Formula & Symmetry & Theory & Sunlight absorbed by an opaque piece [%] \\
\hline
Ni1 Ru1 Sr1 Zn1 & No. 47 & ML-r2SCAN & 42.9 \\